Machine-learning estimates, not calculations

ML-estimated r²SCAN+rVV10 run on I-42m Cu2HgSiTe4(110) on Pm-3m BaSnO3(110) finished: work per unit area to separate the interface into two free surfaces = 0.84 J m⁻²
ML-estimated r²SCAN+rVV10 run on I4/mmm Ba2ZrO4(001) on P-3m1 Ba3MgNb2O9(01-11) finished: work per unit area to separate the interface into two free surfaces = 2.77 J m⁻²
ML-estimated r²SCAN+rVV10 run on P-62m TaN(11-20) on Im-3m K(110) finished: work per unit area to separate the interface into two free surfaces = 1.24 J m⁻²
ML-estimated r²SCAN+rVV10 run on CrB(111) [Cmcm]/CuGaS2(103) [I-42d] (remark: this method failed a lab check: work of separation) finished: work per unit area to separate the interface into two free surfaces = 1.82 J m⁻²
ML-estimated r²SCAN+rVV10 run on ScPd3(110) [Pm-3m]/Pb(100) [Fm-3m] finished: work per unit area to separate the interface into two free surfaces = 2.47 J m⁻²
ML-estimated r²SCAN+rVV10 run on ScB12(110) [Fm-3m]/IrO2(100) [P42/mnm] finished: work per unit area to separate the interface into two free surfaces = 4.32 J m⁻²
ML-estimated r²SCAN+rVV10 run on Rb2HgO2(101) [I4/mmm]/CsAgO(110) [I4/m] finished: work per unit area to separate the interface into two free surfaces = 0.46 J m⁻²
ML-estimated r²SCAN+rVV10 run on ZnTe(110) [F-43m]/Ba2ZnBi2(010) [Ibam] finished: work per unit area to separate the interface into two free surfaces = 0.45 J m⁻²
ML-estimated r²SCAN+rVV10 run on Al(110) [Fm-3m]/SrNb4O6(001) [P4/mmm] finished: work per unit area to separate the interface into two free surfaces = 1.52 J m⁻²
ML-estimated r²SCAN+rVV10 run on Pt2Si3(0001) [P63/mmc]/ZrMo2(111) [Fd-3m] finished: work per unit area to separate the interface into two free surfaces = 4.36 J m⁻²
ML-estimated r²SCAN+rVV10 run on IrGe(101) [Pnma]/MoC(10-10) [P-6m2] finished: work per unit area to separate the interface into two free surfaces = 3.57 J m⁻²
ML-estimated r²SCAN+rVV10 run on TaN(10-11) [P-62m]/LaTaO4(100) [P21/c] (remark: this method failed a lab check: work of separation) finished: work per unit area to separate the interface into two free surfaces = 1.56 J m⁻²
ML-estimated r²SCAN+rVV10 run on LuMg(111) [Pm-3m]/TaN(10-10) [P-62m] finished: work per unit area to separate the interface into two free surfaces = 3.77 J m⁻²
ML-estimated r²SCAN+rVV10 run on P42/mnm CoGa3(111) on Fm-3m BaF2(111) (remark: this method failed a lab check: work of separation) finished: work per unit area to separate the interface into two free surfaces = 0.49 J m⁻²
ML-estimated r²SCAN+rVV10 run on Cmcm Zr3AlN(021) on P-3m1 NiTe2(0001) finished: work per unit area to separate the interface into two free surfaces = 2.13 J m⁻²
ML-estimated r²SCAN+rVV10 run on Ti(0001) [P63/mmc]/YH2(110) [Fm-3m] finished: work per unit area to separate the interface into two free surfaces = 2.35 J m⁻²
ML-estimated r²SCAN+rVV10 run on Ru7B3(11-20) [P63mc]/Ir(111) [Fm-3m] finished: work per unit area to separate the interface into two free surfaces = 5.03 J m⁻²
ML-estimated r²SCAN+rVV10 run on Im-3m Fe(110) on Cmcm Ta3N5(001) (remark: this method failed a lab check: work of separation) finished: work per unit area to separate the interface into two free surfaces = 2.72 J m⁻²
ML-estimated r²SCAN+rVV10 run on NbRh3(100) [Pm-3m]/PbS(100) [Fm-3m] (remark: this method failed a lab check: work of separation) finished: work per unit area to separate the interface into two free surfaces = 2.29 J m⁻²
ML-estimated r²SCAN+rVV10 run on ZnGa2O4(100) [Fd-3m]/PtP2(100) [Pa-3] finished: work per unit area to separate the interface into two free surfaces = 2.51 J m⁻²
ML-estimated r²SCAN+rVV10 run on YbSi2(11-21) [P6/mmm]/BAs(110) [F-43m] (remark: this method failed a lab check: work of separation) finished: work per unit area to separate the interface into two free surfaces = 1.95 J m⁻²
ML-estimated r²SCAN+rVV10 run on GdSb(100) [Fm-3m]/LuIr2(110) [Fd-3m] finished: work per unit area to separate the interface into two free surfaces = 2.94 J m⁻²
ML-estimated r²SCAN+rVV10 run on ThGe(100) [Fm-3m]/Tl2PtCl6(100) [Fm-3m] (remark: this method failed a lab check: work of separation) finished: work per unit area to separate the interface into two free surfaces = 0.6 J m⁻²
ML-estimated r²SCAN+rVV10 run on MoO2(100) [P21/c]/GaPO4(0001) [P3121] (remark: this method failed a lab check: work of separation) finished: work per unit area to separate the interface into two free surfaces = 2.05 J m⁻²